IrRhTi2Ge2 (Pm, #6), point defect Ac_{Ge} by ML-DD-RSH-CAM (remark: further charges may be stable) => transition level above valence band (0/-1) 0.22 eV
SnCdK2Te2S2 (C2, #5), point defect Sb_{Sn} by ML-HSE06 (remark: further charges may be stable) => transition level above valence band (0/-1) 1.49 eV
Y2Se3 (Fddd), Mg on Y's site by ML-r2SCAN+rVV10 with HSE06 band edges (remark: further charges may be stable) => transition level above valence band (0/-1) 0.24 eV
Zn3Nb7Ti3YO28 (P2/m, #10), point defect Y_{Nb} by ML-HSE06 (remark: further charges may be stable) => transition level above valence band (0/-1) 0.76 eV